1. Sc4Au2O9 [Pbcn]: ML-r2SCAN shifted to the HSE06 gap direct absorption onset at α = 1 μm⁻¹ 3.9 eV
2. HfZrZn2In [#38]: ML-r2SCAN ε″ (interband, 1 eV) 31
3. Mn2RhAuAl [P4/mmm]: ML-r2SCAN reflectance (λ = 650 nm) 56 %
4. Zn2SiH19N4F9 [#4]: ML-r2SCAN+rVV10 elastic tensor component C33 49 GPa
5. Y3In4Te12 [P-3m1]: ML-vdW-DF3-opt2 volume per atom 35 A^3/atom
6. Yb4Nd3Sb6Rh8Au2 [#156]: ML-r2SCAN DOS at EF with SOC 1.4 per eV per atom
7. Ca3La4Bi4 [#160]: ML-r2SCAN volume per atom 35 A^3/atom
8. Al9Zn14Rh7 [R32]: ML-r2SCAN volume per atom 14 A^3/atom
9. La4AlSnC2 [#187]: ML-r2SCAN longitudinal sound velocity 4.0 km s⁻¹
10. Ba2PrAlO6 [#4]: ML-r2SCAN+U shifted to the HSE06 gap coefficient of direct absorption for 589 nm light 0 per μm
11. BaB2S4 [#70], silicon replacing boron (Si_B): ML-HSE06 (remark: further charges may be stable) donor level (+/0) below Ec 1.0 eV
12. Sr4Li3CoN4 [#62]: ML-r2SCAN Poisson's ratio σ 0.26
13. AsPuI6 [P-6]: ML-r2SCAN+U mdh* 9 m0
14. HgZnMn2Te4 [I-42m]: ML-r2SCAN+rVV10 highest magnetic moment on any atom 4 Bohr magnetons
15. KMnP [#129]: ML-r2SCAN largest gap in the vibrational density of states (VDOS) 25 cm^-1
16. K2UO4 [Pbam], at 300 K: ML-r2SCAN lattice heat conductivity 3.0 W/m·K